Estimates for ideal, clean interfaces

| compound | functional | remark | work of separation [J/m²] |
|---|---|---|---|
| fcc Cu(111) on a trigonal CaSb2O6(11-20) substrate | ML-estimated r2SCAN+rVV10 | this method failed a lab check: work of separation | 1.85 |
| cubic Laves phase ZrW2(110) on a rhombohedral Ga2O3(01-12) substrate | ML-estimated r2SCAN+rVV10 | this method failed a lab check: work of separation | 2.96 |